Neural-network predictions for real and hypothetical materials (not simulated directly)

* C1 Rh1 Zr2 (space group P4/mmm): ML-DFT (r2SCAN) phonon free energy F_ph(600 K) -114 meV/atom